Estimates, from a fitted model

compound | ML-estimated modulus of rigidity [GPa]
Mg3Al2C3O12 | 72
Ni2SiS0.15O3.85 | 87
Ti2AlC0.37N0.63 | 122
Au4K4Ge19 | 19.3
Tb3VB2PbO11 | 54
H6RuBr9 | 5.1
GeB2Mo5 | 139
NbN0.0485C0.9205 [Fm-3m, No. 225] | 201
Fe0.7Ag0.3 | 44.9
NbC2 | 208
F | 3.52
Be0.16Bi0.01Ge0.55Mg1.84Si0.44 | 48.1
TiO0.0098C0.9702 | 194
Cu3GdRb3B6C6 | 56
RuCu3S4O16 | 25.1